Values estimated by a neural network for possibly hypothetical materials (not first-principles results):

## K3SbSeS3 [No. 161], temp. 300 K
ML-r²SCAN+rVV10 results
frequency below which heat is carried (90%): 136 cm-1

## K15Co3Te3PbO7 [No. 2], temp. 300 K
ML-DFT-r2SCAN results
frequency below which heat is carried (90%): 95 cm-1

## CaAl4Si4N10 [P3m1], at 300 K
ML-DFT-r2SCAN results
frequency below which heat is carried (90%): 347 cm-1

## BiGeSe3 [No. 162], temp. 300 K
ML-r²SCAN+rVV10 results
frequency below which heat is carried (90%): 70 cm-1

## calcium tantalum bismuth oxide (Ca2TaBiO6) [No. 156], temp. 300 K
ML-DFT-r2SCAN results
frequency below which heat is carried (90%): 267 cm-1

## barium calcium fluoride (BaCa3F8) [No. 221], temp. 300 K
ML-DFT-r2SCAN results
frequency below which heat is carried (90%): 218 cm-1

## K3Gd3Mg6Se5S6O [No. 12], temp. 300 K
ML-r²SCAN+rVV10 results
frequency below which heat is carried (90%): 152 cm-1

## magnesium mercury cadmium selenide (Mg2HgCd2Se5) [No. 119], temp. 300 K
ML-r²SCAN+rVV10 results
frequency below which heat is carried (90%): 103 cm-1

## cesium silver vanadium selenide (Cs2AgVSe4) [No. 70], temp. 300 K
ML-r²SCAN+rVV10 results
frequency below which heat is carried (90%): 79 cm-1

## strontium ruthenium hydride (Sr2RuH6) [No. 225], temp. 300 K
ML-DFT-r2SCAN results
frequency below which heat is carried (90%): 127 cm-1

## Sr4As2Se [No. 227], temp. 300 K
ML-r²SCAN+rVV10 results
frequency below which heat is carried (90%): 92 cm-1

## Sc6In2Ga3AuO18 [No. 1], temp. 300 K
ML-DFT-r2SCAN results
frequency below which heat is carried (90%): 167 cm-1

## Ag2GaBS4 [No. 82], temp. 300 K
ML-DFT-r2SCAN results
frequency below which heat is carried (90%): 162 cm-1

## SbCrO3 [No. 62], temp. 300 K
ML-r²SCAN+U results
frequency below which heat is carried (90%): 297 cm-1

## SrAu2SiSe4 [No. 23], temp. 300 K
ML-DFT-r2SCAN results
frequency below which heat is carried (90%): 92 cm-1

## strontium cadmium phosphide (Sr2CdP2) [No. 36], temp. 300 K
ML-DFT-r2SCAN results
frequency below which heat is carried (90%): 106 cm-1

## Sr3EuScO6 [R-3c], at 300 K
ML-DFT-r2SCAN results
frequency below which heat is carried (90%): 189 cm-1

## lithium barium tin sulfide (Li2BaSnS4) [No. 121], temp. 300 K
ML-DFT-r2SCAN results
frequency below which heat is carried (90%): 137 cm-1

## calcium tin antimonide (CaSnSb2) [No. 122], temp. 300 K
ML-DFT-r2SCAN results
frequency below which heat is carried (90%): 90 cm-1

## potassium lithium zirconium chloride (KLiZrCl6) [No. 163], temp. 300 K
ML-r²SCAN+rVV10 results
frequency below which heat is carried (90%): 106 cm-1

## P12H8BrCl3 [No. 2], temp. 300 K
ML-r²SCAN+rVV10 results
frequency below which heat is carried (90%): 142 cm-1

## NaHICl3 [No. 53], temp. 300 K
ML-r²SCAN+rVV10 results
frequency below which heat is carried (90%): 101 cm-1

## BOF [No. 129], temp. 300 K
ML-DFT-r2SCAN results
frequency below which heat is carried (90%): 651 cm-1

## AgAl3As2Te2 [No. 115], temp. 300 K
ML-DFT-r2SCAN results
frequency below which heat is carried (90%): 144 cm-1